Output of a DFT surrogate.

ML-r²SCAN run on YbAl₂In in No. 225 finished: reflectance at 550 nm = 66.2 %
ML-r²SCAN run on Ba₃AgW in No. 11 finished: reflectance at 650 nm = 47.4 %
ML-r²SCAN run on Ti₂MoPd₂WO₁₂ in No. 15 finished: cell volume per atom = 11.6 Å³ per atom
ML-r²SCAN + spin-orbit coupling run on Tl₂H₂S in No. 166 finished: VB spin-splitting coefficient α = 0.0000 eV Å
ML-r²SCAN run on KPrP₄O₁₂ in No. 4 finished: elastic stiffness constant C66 = 35.7 GPa
ML-r²SCAN + spin-orbit coupling run on Sr8La4Sn3Br16F24 in Imm2 finished: spin-splitting parameter α of the conduction band = 0.0809 eV Å
ML-r²SCAN+rVV10 run on Cd₂Ge₂Sb₃P in No. 25 finished: largest gap in the vibrational density of states (VDOS) = 55 cm^-1
ML-r²SCAN + spin-orbit coupling run on B₁₈H₃₄N₄O₁₀U in No. 2 finished: spin-orbit-induced spin splitting in the valence band = 0.00 meV
ML-r²SCAN run on Sr4InSnC2 in P-6m2 finished: smallest eigenvalue of the unscreened plasma frequency tensor = 0.39 eV
ML-r²SCAN run on Ca₃Ta₄Co₂ in No. 12 finished: ρλ along the most favorable axis = 15.8 ×10⁻¹⁶ Ω m²
ML-r²SCAN run on Ca₂MgIr₂Al in No. 72 finished: hyperbolic window width = 0.000 eV
ML-r²SCAN run on Ba₁₂Al₈MoW₃O₃₆ in No. 15 finished: ZPVE = 65.5 meV atom⁻¹
ML-r²SCAN run on KBe₂F₅ in No. 5 finished: vibrational contribution to the free energy at 100 K = 70.6 meV atom⁻¹
ML-r²SCAN+rVV10 and r²SCAN run on Ca₄TeSe₂O in No. 121 finished: intensity of the strongest infrared line = 1139 km/mol
ML-r²SCAN run on CaY2Zr2ScIn2 in P4/mmm finished: density = 5.44 g cm⁻³
ML-r²SCAN+rVV10 run on Na₃I₂F in No. 164 finished: ΔE(VB1–VB2) = 0.003 eV